Surrogate-model predictions

| formula | functional | remark | result |
|---|---|---|---|
| CoGa$_3$ (001)/Zr (0001) stack | surrogate r2SCAN+rVV10 | - | work of separation per unit area 3.6 J m⁻² |
| LaH$_2$ (110)/Bi$_2$Al$_4$O$_9$ (010) stack | surrogate r2SCAN+rVV10 | this method failed a lab check: work of separation | work of separation per unit area 1.05 J m⁻² |
| Mo$_2$N (101)/Ag$_3$Sn (001) stack | surrogate r2SCAN+rVV10 | - | work of separation per unit area 3.19 J m⁻² |
| CaF$_2$ (110)/AgInO$_2$ (01-12) stack | surrogate r2SCAN+rVV10 | - | work of separation per unit area 0.75 J m⁻² |
| YGe (010)/YPt$_2$ (110) stack | surrogate r2SCAN+rVV10 | - | work of separation per unit area 2.96 J m⁻² |
| HoHg (110)/CaTiO$_3$ (010) stack | surrogate r2SCAN+rVV10 | this method failed a lab check: work of separation | work of separation per unit area 2.24 J m⁻² |
| Ti$_2$O$_3$ (0001)/SiO$_2$ (101) [I-42d] stack | surrogate r2SCAN+rVV10 | this method failed a lab check: work of separation | work of separation per unit area 2.89 J m⁻² |
| Ta (110)/GaSe (0001) [P6$_3$/mmc] stack | surrogate r2SCAN+rVV10 | this method failed a lab check: work of separation | work of separation per unit area 1.71 J m⁻² |
| RuAl (110)/Ca$_2$Ga$_2$O$_5$ (010) stack | surrogate r2SCAN+rVV10 | this method failed a lab check: work of separation | work of separation per unit area 2.17 J m⁻² |
| V$_3$Sn (100)/CaWO$_4$ (101) stack | surrogate r2SCAN+rVV10 | this method failed a lab check: work of separation | work of separation per unit area 1.23 J m⁻² |
| F-43m GaSb(110) on Pm-3m SrZrO3(110) | surrogate r2SCAN+rVV10 | - | work of separation per unit area 1.27 J m⁻² |
| FePd (001)/monoclinic MoO$_2$ (010) stack | surrogate r2SCAN+rVV10 | - | work of separation per unit area 3.41 J m⁻² |
| RuAl(110) on NaF(001) (rock salt structure) | surrogate r2SCAN+rVV10 | this method failed a lab check: a work of adhesion's change between two substrates | interface separation energy 0.36 J m⁻² |
| Pd$_3$B (001)/TbMg (110) stack | surrogate r2SCAN+rVV10 | - | work of separation per unit area 3.41 J m⁻² |
| KHgF$_3$ (110)/SiC$_2$N$_4$ (110) stack | surrogate r2SCAN+rVV10 | - | work of separation per unit area 0.46 J m⁻² |
| LaCu$_2$ (10-11)/MgS (100) stack | surrogate r2SCAN+rVV10 | this method failed a lab check: work of separation | work of separation per unit area 0.89 J m⁻² |
| Si$_2$N$_2$O (010)/RbCl (100) stack | surrogate r2SCAN+rVV10 | - | work of separation per unit area 1.41 J m⁻² |
| P63/mcm Ti5Si3(10-10) on I41md NbP(103) | surrogate r2SCAN+rVV10 | - | work of separation per unit area 3.88 J m⁻² |
| Im-3m Ra(100) on P21/c La2SiO5(100) | surrogate r2SCAN+rVV10 | this method failed a lab check: work of separation | work of separation per unit area 0.73 J m⁻² |
| LaH$_2$ (111)/Ti$_4$O$_5$ (100) stack | surrogate r2SCAN+rVV10 | - | work of separation per unit area 2.27 J m⁻² |
| PrMg$_2$ (111)/Ni$_3$P (110) stack | surrogate r2SCAN+rVV10 | - | work of separation per unit area 2.66 J m⁻² |
| R-3m B6O(10-11) on Pnma GeSe(100) | surrogate r2SCAN+rVV10 | - | work of separation per unit area 1.76 J m⁻² |
| AgScO$_2$ (0001)/CdCl$_2$ (0001) stack | surrogate r2SCAN+rVV10 | - | work of separation per unit area 0.46 J m⁻² |
| rutile-type SiO$_2$ (110)/CuPd (110) interface | surrogate r2SCAN+rVV10 | this method failed a lab check: a work of adhesion's change between two substrates | interface separation energy 0.81 J m⁻² |